Br1 Cl1 O2 Sc2 [Pmm2, #25]
functional: ML-DFT (r2SCAN)
effective mass (holes): 1.33 m0

Cs6Y4Er2Te9S3 [Pc]
functional: ML-r2SCAN+rVV10
enthalpy of formation: -1.79 eV per atom

Al1 Fr2 In1 Sb1 Si2 [P1, #1]
functional: ML-r2SCAN+rVV10
modulus of elasticity in shear: 11.3 GPa

monolayer WSSe (S side down)/HfSiS
functional: ML-r2SCAN+rVV10 with HSE06 band edges
remark: this method failed a lab check
electron barrier height: 0.79 eV